Estimates, from a fitted model

# ML-estimated band gap [eV]; ML-estimated bulk modulus [GPa]; ML-estimated room-temperature thermal conductivity [W/(m K)]; ML-estimated formation energy [eV per atom]; ML-estimated shear modulus G [GPa]
ZnS<sub>0.4</sub>O<sub>0.6</sub>, 2.93 110 10.6 -1.48 39.0
Tb<sub>4</sub>GeSe<sub>4</sub>O<sub>4</sub> (C2/m, monoclinic), 1.52 90 1.60 -2.67 41.6
HgH<sub>8.5</sub>As<sub>1.5</sub>C<sub>4</sub>S<sub>2</sub>, 3.10 10 1.74 0.05 5.7
CaW<sub>0.5</sub>Mo<sub>0.5</sub>O<sub>4</sub>, 4.39 80 3.13 -2.73 37.2
B<sub>0.3</sub>O<sub>0.7</sub>, 5.15 16 6.6 -1.76 14.8
Ti<sub>4</sub>As<sub>2</sub>O<sub>11</sub>, 2.82 110 2.60 -2.68 58
RbPrZnTe<sub>3</sub>, 1.74 21 0.80 -1.24 12.5
Rb2FeAgF6, 3.10 52 1.32 -2.53 19.2
B<sub>14</sub>IrTl, 1.51 190 20.7 -0.05 143
Ba<sub>3</sub>P<sub>2</sub>(SO<sub>4</sub>)<sub>4</sub>, 6.65 45 1.88 -2.35 21.2
Tb<sub>0.8</sub>In<sub>0.2</sub>AgSe<sub>2</sub>, 1.52 58 0.51 -1.18 22.9
ZrGeCuO<sub>5</sub>, 3.09 120 3.89 -2.35 53
K<sub>2</sub>Pd<sub>0.2</sub>Pt<sub>0.8</sub>Cl<sub>6</sub>, 1.92 16 0.94 -1.41 8.0
SnP<sub>2</sub>, 0.88 52 15.0 -0.13 34.2
CaIn4Ti4O15, 3.52 200 2.12 -2.73 86
BN0.85P0.15, 4.39 230 75 -1.17 211
Ga0.97Sn0.03As, 1.32 73 20.6 -0.39 44.5
Cu<sub>3</sub>NbS<sub>3.67</sub>Se<sub>0.33</sub> (P-43m, cubic), 2.49 45 3.19 -0.70 26.0
ZnSiP<sub>1.4</sub>As<sub>0.6</sub>, 2.00 90 11.9 -0.38 52
Ge<sub>0.49</sub>Sn<sub>0.49</sub>Zr<sub>0.005</sub>Te, 0.43 31 0.94 -0.25 13.5
Na<sub>1.6</sub>K<sub>0.4</sub>WO<sub>4</sub>, 5.07 44 2.00 -2.30 23.9
GaSe<sub>0.77</sub>Te<sub>0.23</sub> (P-6m2, hexagonal), 1.82 33 8.8 -0.76 18.1
Zn<sub>2</sub>SO, 2.97 100 9.4 -1.39 37.5
K2NaEuCl6, 3.02 21 1.31 -2.33 10.0
H<sub>8</sub>C<sub>5</sub>Se<sub>2</sub>N<sub>2</sub>Cl<sub>6</sub>O<sub>5</sub>, 3.43 11 1.19 -0.51 5.8
Ba4TaYbO8, 3.62 100 1.93 -3.37 52
Be<sub>3</sub>Bi<sub>0.54</sub>Sb<sub>1.46</sub>, 0.26 68 6.8 0.01 32.7
CsEuGeO4, 3.37 61 2.95 -2.60 28.2
Cu<sub>0.95</sub>Mg<sub>0.05</sub>O, 1.50 130 4.98 -0.88 38.3
EuTa<sub>2</sub>BiO<sub>8</sub>, 3.59 140 2.37 -2.91 73
Na₂LiGaP₂, 1.87 39 2.66 -0.64 26.8
F<sub>3</sub>GaBr<sub>3</sub>, 2.81 15 1.12 -1.49 9.6